# Machine-learning estimates for possibly hypothetical materials (not calculations)

With ML-r²SCAN, we obtain for orthorhombic Mn2SiTe4 (Pnma, No. 62) (at 300 kelvin) a phonon frequency below which 50% of the heat is carried of 31.8 cm⁻¹.
Calculations on SbBr4O2F5 (P21) (at 300 K) with ML-r²SCAN yield a phonon frequency below which 50% of the heat is carried of 23.5 cm⁻¹.
Calculations on tetragonal BaCd3Se4 (I-42m, No. 121) (at 300 kelvin) with ML-r²SCAN yield a phonon frequency below which 50% of the heat is carried of 26.3 cm⁻¹.
Calculations on orthorhombic SrBiFe2O5 (Pmma, No. 51) (at 300 kelvin) with ML-r2SCAN+U yield a phonon frequency below which 50% of the heat is carried of 47.3 cm⁻¹.
With ML-r²SCAN, we obtain for monoclinic CuGaTeS (Cc, No. 9) (at 300 kelvin) a phonon frequency below which 50% of the heat is carried of 36.5 cm⁻¹.
With ML-r2SCAN+rVV10, we obtain for monoclinic diphosphorus trioxide (P21/c, No. 14) (at 300 kelvin) a phonon frequency below which 50% of the heat is carried of 65.8 cm⁻¹.
With ML-r2SCAN+U, we obtain for tetragonal ZnMgGeO4 (P4122, No. 91) (at 300 kelvin) a phonon frequency below which 50% of the heat is carried of 67.8 cm⁻¹.
Calculations on Bi2CdMnO6 (R3) (at 300 K) with ML-r2SCAN+U yield a phonon frequency below which 50% of the heat is carried of 37.7 cm⁻¹.
Calculations on tetragonal ordered Rb0.5Li0.5AuF4 (I4/mcm, No. 140) (at 300 kelvin) with ML-r²SCAN yield a phonon frequency below which 50% of the heat is carried of 31.9 cm⁻¹.
With ML-r2SCAN+rVV10, we obtain for monoclinic BiSc3O6 (P21/m, No. 11) (at 300 kelvin) a phonon frequency below which 50% of the heat is carried of 71.5 cm⁻¹.
Calculations on monoclinic MnAsSi2O6 (C2/c, No. 15) (at 300 kelvin) with ML-r2SCAN+U yield a phonon frequency below which 50% of the heat is carried of 68.0 cm⁻¹.
Calculations on Ca4TaVIn2O12 (Pbcm) (at 300 K) with ML-r²SCAN yield a phonon frequency below which 50% of the heat is carried of 58.3 cm⁻¹.